Properties predicted by machine learning for materials that may not exist (not first-principles results).

When Ca2ZnSb2 in Pnma, #62 is calculated with ML-r2SCAN+rVV10, the hole mass is 0.30 m_e.
We ran ML-HSE06 with spin-orbit coupling where it matters, averaged at 300 K, over all directions on ZnInAsTe in R3m and found that its HSE06 mean hole effective mass mh* is 0.4 m_e.
When RbMg(CO3)F in P-6m2, #187 is calculated with ML-r2SCAN meta-GGA, the hole mass is 3.2 m_e.
We ran ML-r2SCAN+rVV10 on KHfSbSe5 in C2/m, #12 and found that its hole mass is 0.8 m_e.
We ran ML-r2SCAN meta-GGA on La6Mn3Si2Se2S17 in Pnma and found that its hole mass is 3.2 m_e.
When RbTlInF7 in P-1, #2 is calculated with ML-r2SCAN meta-GGA, the hole mass is 14 m_e.
We ran ML-r2SCAN+rVV10 on C14H10Br2O4PtS4 in P-1 and found that its hole mass is 4 m_e.
When Fr2TcClF5 in Cmc21, #36 is calculated with ML-r2SCAN meta-GGA, the hole mass is 37 m_e.
We ran ML-r2SCAN meta-GGA on Mn2HfSe4 in P4122, #91 and found that its hole mass is 0.9 m_e.
When BiPuNbO6 in P42nm, #102 is calculated with ML-r2SCAN meta-GGA, the hole mass is 3.2 m_e.
We ran ML-r2SCAN+rVV10 on C6Ru2Se2Te2Cl2 in P21/c, #14 and found that its hole mass is 2.3 m_e.
We ran ML-r2SCAN+rVV10 on Ba2NBiO in P1, #1 and found that its hole mass is 0.9 m_e.